Ge2VTe4 in C2/m was studied in ML-r²SCAN+rVV10, where its lowest plasma frequency equals 1.57 eV.